{"compound": "monoclinic Ca2CdAs2", "space_group": "Cm, monoclinic", "method": "ML-HSE", "estimated band gap [eV]": 1.41}